Estimates, from a fitted model

# ML-estimated high-frequency dielectric constant; ML-estimated band gap energy [electronvolts]; ML-estimated volume per atom [Å³ per atom]; ML-estimated highest phonon frequency [cm⁻¹]
DyFe4O12 7.4, 0.83, 11.87, 843
K2Cr2PbO8 4.1, 2.20, 15.38, 886
Li2Cd2Ga4Se8S 5.7, 2.66, 24.2, 378
Ba2CaN2 6.4, 1.41, 23.8, 479
Al0.11In0.89N 6.4, 1.33, 14.81, 667
Ga0.71In0.29N 5.4, 2.35, 12.51, 701
YFe2F7 2.2, 4.74, 13.03, 565
Bi3Cl3O11 3.9, 4.31, 15.40, 936